cesium potassium cobalt chloride (Cs2KCoCl6) (Immm, orthorhombic); ML-r²SCAN+U+rVV10 (remark: without LO-TO splitting); highest zone-center phonon: 306 cm⁻¹
Sc8MgNi2 intermetallic (C2/m, monoclinic); ML-DFT (r2SCAN); plasma frequency: 1.57 eV
hafnium zirconium oxide (HfZr2O6) (C2/m, monoclinic); ML-hybrid DFT (HSE06); predicted band gap: 5.51 eV
Ta (Im-3m), dilute La solute; ML-DFT (r2SCAN); heat of solution from its element: 2.89 eV
KBaGdMo3O12 (C2, monoclinic); ML-hybrid DFT (HSE06); predicted band gap: 5.11 eV
calcium copper neptunium oxide (CaCuNpO6) (P-31c, trigonal); ML-r²SCAN+U; formation energy: -2.22 eV per atom
In0.375Al0.625As0.3125Sb0.6875/AlSb heterostructure, coherently strained to (110)-oriented In0.9375Ga0.0625As; ML-HSE06 + SOC (remark: this method failed a lab check); hole barrier from the first layer into the second: 0.01 eV
potassium lithium aluminum fluoride (K2LiAlF6) (Pnna, orthorhombic), (010) surface, from the bulk band edges; ML-DFT (r2SCAN); ionization energy: 8.03 eV